Estimates from a network trained on simulations for possibly hypothetical materials

compound	functional	remark	static relative permittivity
Ge18Si36As15Te31 glass	ML-r²SCAN	a learned potential made the glass	16.6
a-Y-Ca-O-N (cation ratio Y:Ca = 80:20, N/(N+O) = 0.39)	ML-r²SCAN	a learned potential made the glass	19.7
(In2O3)0.439(SiO2)0.374(SnO2)0.187 glass	ML-r²SCAN	a learned potential made the glass	12.5
(HfO2)0.497(SiO2)0.466(Ta2O5)0.036 glass	ML-r²SCAN	a learned potential made the glass	9.8